Estimates for ideal, clean interfaces

Task: estimate the ML-r²SCAN+rVV10 result for fcc Co(111)/CrB(010).
Answer: ideal work of separation 5.7 J/m^2

Q: What does ML-r²SCAN+rVV10 give for Fd-3m YNi2(111) on P-4m2 AlInAs2(001) [zincblende (100)] (remark: this method failed a lab check: work of separation)?
A: The ideal work of separation is 3 J/m^2.

Q: What does ML-r²SCAN+rVV10 give for Ru(0001)/LaAsTe(100) (remark: this method failed a lab check: work of separation)?
A: The ideal work of separation is 2.2 J/m^2.

Task: estimate the ML-r²SCAN+rVV10 result for P6/mmm LaCu2(10-11) on Pm-3m LaMg(100).
Answer: ideal work of separation 1.8 J/m^2

Q: What does ML-r²SCAN+rVV10 give for LaZn(111)/W2C(010)?
A: The ideal work of separation is 3.6 J/m^2.

Task: estimate the ML-r²SCAN+rVV10 result for Pb(110)/NbP(001).
Answer: ideal work of separation 2.5 J/m^2

Task: estimate the ML-r²SCAN+rVV10 result for GaSb(110)/LaFeO3(100).
Answer: ideal work of separation 0.8 J/m^2

Q: What does ML-r²SCAN+rVV10 give for tetragonal MoO2(101)/BaAg5(0001)?
A: The ideal work of separation is 1.7 J/m^2.

Q: What does ML-r²SCAN+rVV10 give for CoSi2(111)/CoSi(111)?
A: The ideal work of separation is 4.7 J/m^2.

Q: What does ML-r²SCAN+rVV10 give for Ti2AlN(0001)/Hf3Te2(001)?
A: The ideal work of separation is 2.1 J/m^2.

Q: What does ML-r²SCAN+rVV10 give for MgPdF6(0001)/FeSe2(001)?
A: The ideal work of separation is 1.5 J/m^2.

Task: estimate the ML-r²SCAN+rVV10 result for TiTc(100)/LuS(100).
Answer: ideal work of separation 2.6 J/m^2